Estimated by a model fitted to DFT

1. crystalline InGaZnO4, with Ga and Zn ordered in rows, Ga on Zn's site next to a vacancy of Ga: ML-estimated HSE06 (remark: shallow levels aren't counted) +1/-2 transition level relative to the CBM (downward) 1.65 eV
2. bixbyite In2O3, N substituting for O next to S replacing an O atom: surrogate HSE06 (remark: shallow levels aren't counted) charge transition level (+1/-1) below the conduction band minimum 0.17 eV
3. wurtzite GaN, Cu_Ga-Ge_Ga complex: ML-HSE06 (remark: shallow levels aren't counted) depth of the 0/-1 level below the CBM 1.86 eV